# A fitted model's guesses for real and hypothetical materials (not first-principles results)

Task: estimate the ML-r²SCAN result for orthorhombic Dy12Nb2InCu6Ge12 (Imm2, no. 44).
Answer: interband ε2 (5 eV) 10

Task: estimate the ML-r²SCAN+rVV10 result for orthorhombic BaLuCuS2Se (Cmcm, no. 63).
Answer: formation energy with spin-orbit coupling -1.9 eV/atom